Estimates for ideal, clean interfaces

| Formula | Theory | Remark | Result |
|---|---|---|---|
| Pm-3m NdCd(111) on P6/mmm SrPd5(11-21) | ML-r2SCAN+rVV10 | - | ideal work of separation (W$_{sep}$) 3.31 J m-2 |
| body-centered cubic tungsten(110)/thallium chloride (100) | ML-r2SCAN+rVV10 | this method failed a lab check: work of separation | ideal work of separation (W$_{sep}$) 0.5 J m-2 |
| Pa-3 PdSb2(100) on Fm-3m HfN(100) | ML-r2SCAN+rVV10 | - | ideal work of separation (W$_{sep}$) 1.76 J m-2 |
| R-3m As(0001) on Pm-3n Nb3Te(111) | ML-r2SCAN+rVV10 | - | ideal work of separation (W$_{sep}$) 2.73 J m-2 |
| P63/mmc PdTe(10-11) on P21/c ZrO2(110) | ML-r2SCAN+rVV10 | this method failed a lab check: work of separation | ideal work of separation (W$_{sep}$) 0.67 J m-2 |
| Fm-3m Ir2P(100) on P4/mmm NbIr(110) | ML-r2SCAN+rVV10 | - | ideal work of separation (W$_{sep}$) 7.6 J m-2 |
| titanium diboride (10$\bar{1}$1)/GaO$_{2}$H(100) | ML-r2SCAN+rVV10 | this method failed a lab check: work of separation | ideal work of separation (W$_{sep}$) 1.07 J m-2 |
| Pnma HfSi(110) on P4/mmm Ca3BN3(110) | ML-r2SCAN+rVV10 | this method failed a lab check: work of separation | ideal work of separation (W$_{sep}$) 1.88 J m-2 |
| CuMnAs(001)/ScPt$_{3}$(100) | ML-r2SCAN+rVV10 | - | ideal work of separation (W$_{sep}$) 3.82 J m-2 |
| TiRu(111)/LaRh$_{2}$(100) | ML-r2SCAN+rVV10 | - | ideal work of separation (W$_{sep}$) 3.84 J m-2 |
| Pm-3m Pd3Sn(110) on Pnma Cr3C(001) | ML-r2SCAN+rVV10 | - | ideal work of separation (W$_{sep}$) 4.25 J m-2 |
| iridium(001)/Zr-terminated calcium zirconate (010) stack | ML-r2SCAN+rVV10 | this method failed a lab check: a work of adhesion's change between two substrates | separation work 1.84 J m-2 |
| R-3c AlF3(11-20) on R-3m TlSbTe2(0001) | ML-r2SCAN+rVV10 | - | ideal work of separation (W$_{sep}$) 0.25 J m-2 |
| P4/nmm PrSF(001) on Pm-3m PbTiO3(100) | ML-r2SCAN+rVV10 | - | ideal work of separation (W$_{sep}$) 1.17 J m-2 |
| aluminum diboride (10$\bar{1}$1)/MgPd(111) | ML-r2SCAN+rVV10 | - | ideal work of separation (W$_{sep}$) 2.52 J m-2 |
| AlO$_{2}$H(100)/ruthenium diarsenide (010) | ML-r2SCAN+rVV10 | - | ideal work of separation (W$_{sep}$) 0.27 J m-2 |